Os4PtIn5 (P4/mmm) by ML-r2SCAN → resistivity × MFP, worst axis 19.1 ×10⁻¹⁶ Ω m²